ML estimates for known or invented materials

SrMo2(AsO4)3 in P-1 was studied in ML-r2SCAN+U (remark: without LO-TO splitting), where its highest zone-center phonon equals 930 cm⁻¹.
F on P's site in InAlP2 in P-4m2 was studied in an ML model of the study of a defect (r2SCAN, against HSE06's band edges) (remark: further charges may be stable), where its defect's formation energy in mid-gap, under the growth that favours it equals 2.11 eV.